{"compound": "Au₃W/a-Al₂O₃", "method": "ML-r2SCAN", "remark": "a learned potential made the glass; this method failed a lab check", "eWF [eV]": 4.72}